Surrogate-model predictions

According to estimated r2SCAN+rVV10, Tc(0001) on PbI$_2$(0001) (remark: this method failed a lab check: work of separation) has a work of separation of 0.53 J/m². At the estimated r2SCAN+rVV10 level, Sn(101) on MnPd(001) shows a work of separation of 2.71 J/m². At the estimated r2SCAN+rVV10 level, triclinic HfZrO$_4$(001) [baddeleyite (001)] on Na$_2$HgO$_2$(001) shows a work of separation of 0.74 J/m². According to estimated r2SCAN+rVV10, hexagonal MoS$_2$(0001) on CuAlSe$_2$(101) has a work of separation of 0.23 J/m². At the estimated r2SCAN+rVV10 level, Hf$_3$Te$_2$(001) on Ti$_3$InN(100) shows a work of separation of 1.14 J/m². At the estimated r2SCAN+rVV10 level, Ag$_3$Sn(001) on BaPd(111) shows a work of separation of 1.51 J/m². At the estimated r2SCAN+rVV10 level, CuAu(101) on rock salt-type TaN(001) (remark: this method has passed no lab check, and failed one on pairs that react) shows a work of separation of 2.21 J/m². At the estimated r2SCAN+rVV10 level, Cs$_2$S$_3$(010) on Cu$_3$TaS$_4$(100) shows a work of separation of 0.87 J/m². At the estimated r2SCAN+rVV10 level, LaRh$_2$(111) on SiC$_2$N$_4$(100) (remark: this method failed a lab check: work of separation) shows a work of separation of 1.12 J/m². At the estimated r2SCAN+rVV10 level, Fm-3m ThP(100) on R-3m RbHoS2(0001) (remark: this method failed a lab check: work of separation) shows a work of separation of 0.17 J/m². At the estimated r2SCAN+rVV10 level, NdHg(111) on BaSe(100) (remark: this method failed a lab check: work of separation) shows a work of separation of 0.73 J/m². At the estimated r2SCAN+rVV10 level, MgH$_2$(110) on Ba$_2$BiSbO$_6$(01-12) shows a work of separation of 0.96 J/m².